Estimates, from a fitted model

For each compound: ML-estimated band gap energy [electron-volts]; ML-estimated highest phonon frequency [cm⁻¹]; ML-estimated bulk modulus B [GPa]
Ba₀.₇₅Sr₀.₂₅AlSiH, 0.63 1208 45.6
FeBrO, 2.30 611 32.6
Sr₀.₆Ba₁.₄CuTeO₆, 2.53 742 102
Zn₀.₉₈Be₀.₀₂Te, 2.35 281 51
Mn2Te0.25S0.75Se, 2.42 317 50
Ag₂CsSb, 1.00 178 24.0
Cd₂GaAgO₄, 1.82 658 106
Hg2GeS4 (I-4), 2.11 395 43.1